Surrogate-model predictions

1. rhombohedral YOF(0001)/tetragonal Ca$_{4}$As$_{2}$O(001): surrogate r2SCAN+rVV10 interface separation energy 0.47 J m⁻²
2. hexagonal NdGa$_{2}$(10$\bar{1}$2)/tetragonal CdSnP$_{2}$(110): surrogate r2SCAN+rVV10 (remark: this method failed a lab check: work of separation) interface separation energy 1.88 J m⁻²
3. hexagonal Pt$_{2}$B(10$\bar{1}$0)/hexagonal MoC(11$\bar{2}$0): surrogate r2SCAN+rVV10 interface separation energy 4.49 J m⁻²
4. R-3m Sb(0001) on P42/mnm RuO2(110): surrogate r2SCAN+rVV10 interface separation energy 0.97 J m⁻²
5. cubic FeRh(110)/hexagonal Ti$_{5}$Si$_{3}$(10$\bar{1}$0): surrogate r2SCAN+rVV10 interface separation energy 4.36 J m⁻²
6. Fm-3m VN(100) on P21/c Ag2SiS3(001): surrogate r2SCAN+rVV10 (remark: this method failed a lab check: work of separation) interface separation energy 0.62 J m⁻²
7. P-6m2 GaSe(0001) on R-3m RbTbSe2(10-11): surrogate r2SCAN+rVV10 interface separation energy 0.19 J m⁻²
8. tetragonal MoSi$_{2}$(001)/orthorhombic AlGaN$_{2}$(010) [wurtzite (10-10)]: surrogate r2SCAN+rVV10 (remark: this method failed a lab check: work of separation) interface separation energy 2.95 J m⁻²